A fitted model's guesses (not calculations).

When 54.6SiO2-36.1HfO2-5.5B2O3-3.8Al2O3 glass (mol%) is calculated with ML-r2SCAN+rVV10 (remark: a learned potential made the glass), the ΔE_form is -3.15 eV/atom.